Calculated results with some random noise added

Calculations on an O vacancy defect in orthorhombic HfO2 [Pca21, No. 29] with approximate HSE yield a (0/+) defect level above the top of the valence band of 3.79 eV.